Estimated by a model fitted to DFT

Q: What does ML-estimated HSE06 give for a complex of P at a Si site and interstitial K in α-quartz SiO2 (P3221) (remark: shallow levels aren't counted)?
A: The ε(+2/0) referenced to the valence band edge is 4.36 eV.

Task: estimate the ML-HSE06 result for a magnesium atom occupying a hafnium site paired with a missing oxygen atom in hafnon, HfSiO4.
Answer: binding energy with pair and constituents neutral 6.77 eV

Q: What does ML-estimated HSE06 give for Zn substituting for Ga beside C on the Ga site in β-Ga2O3?
A: The pair binding energy for a Fermi level at the conduction band's bottom is 0.74 eV.

Q: What does ML-HSE06 give for one W atom in place of a host Hf atom and one Fe atom in place of a host Hf atom on neighbouring sites in monoclinic HfO2 (P21/c)?
A: The energy lowering upon pairing, Fe_Hf(-1) + W_Hf(+1) → Fe_Hf–W_Hf(0) is 0.54 eV.

Task: estimate the ML-estimated HSE06 result for Sb substituting for Si adjacent to one Li atom in an interstitial position in silicon.
Answer: neutral complex dissociation energy -0.1 eV

Q: What does surrogate HSE06 give for a complex of Ga substituting for As and Sr substituting for Ga in zinc-blende GaAs?
A: The energy lowering upon pairing, Ga_As(+1) + Sr_Ga(-1) → Ga_As–Sr_Ga(0) is 0.88 eV.

Task: estimate the estimated HSE06 result for Si on Ga's site next to Y on Ga's site in α-GaN.
Answer: reaction energy gain for Si_Ga(+1) + Y_Ga(0) → Si_Ga–Y_Ga(+1) 0.14 eV

Q: What does ML-estimated HSE06 give for a vacancy on the Si sublattice and Ga substituting for C side by side in 4H-SiC?
A: The stabilization energy of the pair in Ga_C(+1) + v_Si(0) → Ga_C–v_Si(+1) is 3.96 eV.